| Crystal | Space group | Theory | Interband ε2 (0.75 eV) |
|---|---|---|---|
| ordered Zr$_{0.5}$Ti$_{0.5}$Li$_2$ | F$\bar{4}$3m, no. 216 | ML-r²SCAN | 56 |